This document contains no calculations or measurements, only machine-learned estimates of what each named method would give. Some random noise has been added.

Based on ML-r2SCAN, the bulk-to-interface segregation energy for the V3Ir/Si(001) heterointerface hosting interstitial Zr (remark: an idealized interface) is estimated at -3.30 eV.
ML-r2SCAN segregation energy (energy change on moving the dopant from inside the semiconductor to its most stable interface site) for Co at an interstitial site at an interface site in the Pt5Ga3/Si(001) stack (remark: an idealized interface): -1.1 eV.
Checked the ML-r2SCAN segregation energy (energy change on moving the dopant from inside the semiconductor to its most stable interface site) for a single Sc interstitial at the interface of Hf5Si3 (Mn5Si3 type) on Ge(110) (remark: an idealized interface) and got about -2.6 eV.
The short answer is that the ML-r2SCAN best-site segregation energy (interface minus semiconductor interior) for a substitutional In atom where CuAl2 meets Si(001) (remark: an idealized interface) is about -1.7 eV.
Next is interstitial Na at the junction of ScAs and Si(001) (remark: an idealized interface), where ML-r2SCAN puts the interface segregation energy (lowest-energy interface site minus semiconductor bulk site) at about -1.7 eV.
The ML-r2SCAN prediction for the dopant segregation energy (positive if the dopant prefers the semiconductor interior to every interface site) of one Sn atom in place of a host Si atom at the interface of SiGe(001) with an overlayer of Tl (remark: an idealized interface) is about -0.1 eV.
According to ML-r2SCAN, the segregation energy (final minus initial energy as the dopant leaves the semiconductor interior for the best interface site) for an interstitial Pt atom at the junction of V3Si (A15) and Si(110) (remark: an idealized interface) equals -2.7 eV.
For As on a host lattice site at the interface that Si(111) forms with Sc5Si3 (remark: an idealized interface), we find the ML-r2SCAN bulk-to-interface transfer energy (dopant energy at the best interface site minus that in the semiconductor) to be -1.7 eV.
Density functional theory with ML-r2SCAN puts the dopant segregation energy for an extra Ru atom between lattice sites at the plane of contact between Ni3Ge and Si(001) (remark: an idealized interface) at -1.72 eV.
For a system consisting of B substituting for Si sitting between the Y film and the Si(110) surface (remark: an idealized interface), the ML-r2SCAN interface segregation energy is -1.5 eV.
For the segregation energy of Cr at an interstitial site at the Ge(001) face beneath a layer of TiSi2 (C54) (remark: an idealized interface), ML-r2SCAN yields about -3.02 eV.
Modelling NiGa on SiGe(001) with one S atom in place of a host Si atom at the interface (remark: an idealized interface) with ML-r2SCAN, one finds that the energy of segregation (dopant at the optimal interface site minus dopant in the semiconductor) is -1.53 eV.
Turning to the Hf interstitial placed at the AuSn-on-Si(001) interface (remark: an idealized interface), the ML-r2SCAN segregation energy (minimum dopant energy over interface sites minus its energy within the semiconductor) amounts to -2.4 eV.
